Approximate values: calculated results with some random noise added.

Going by approximate HSE06 + SOC, the conduction-band offset (InP minus In₀.₄₃₇₅Al₀.₃₁₂₅Ga₀.₂₅As) for the In₀.₄₃₇₅Al₀.₃₁₂₅Ga₀.₂₅As/InP heterojunction on a (001) InP substrate should be about 0.1 eV.
Our approximate HSE06 + SOC estimate of the conduction-band offset (Al₀.₀₆₂₅Ga₀.₉₃₇₅N minus Al₀.₈₇₅Ga₀.₁₂₅N) for the AlGaN (87.5% Al)/AlGaN (6.25% Al) heterojunction on a (0001) GaN substrate is -1.07 eV.
Using approximate dielectric-dependent hybrid + SOC, we find that the conduction-band offset (La₀.₅Y₀.₅ScO₃ minus CaSnO₃) for the CaSnO₃/La₀.₅Y₀.₅ScO₃ heterojunction on a (001) CaSnO₃ substrate (remark: this method failed a lab check: barrier for electrons) is about 1.99 eV.
The approximate HSE06 + SOC result for the conduction-band offset (InAs₀.₆₂₅P₀.₃₇₅ minus In₀.₈₁₂₅Al₀.₁₈₇₅As) of In0.8125Al0.1875As/InAs0.625P0.375 on InAs(001) is -0.02 eV.
For a system consisting of In0.4375Ga0.5625P/GaAs on Al0.0625Ga0.9375As(001), the approximate HSE06 + SOC conduction-band offset (GaAs minus In₀.₄₃₇₅Ga₀.₅₆₂₅P) is -0.3 eV.
The approximate HSE06 + SOC value of the conduction-band offset (InAs minus In₀.₂₅Al₀.₅₆₂₅Ga₀.₁₈₇₅As₀.₃₁₂₅Sb₀.₆₈₇₅) for the In₀.₂₅Al₀.₅₆₂₅Ga₀.₁₈₇₅As₀.₃₁₂₅Sb₀.₆₈₇₅/InAs heterojunction on a (110) GaSb substrate is about -0.90 eV.
The value we adopt for the approximate HSE06 + SOC conduction-band offset (InAs₀.₁₂₅P₀.₈₇₅ minus In₀.₅Ga₀.₅As) of the InGaAs (50% In)/InAsP (87.5% P) heterojunction on a (001) InP substrate is about 0.15 eV.
Property: conduction-band offset (In₀.₅Ga₀.₅P minus In₀.₂₅Al₀.₇₅P); system: the InAlP (25% In)/InGaP (50% In) heterojunction on a (001) GaAs substrate; approximate HSE06 + SOC value: about 0.12 eV.
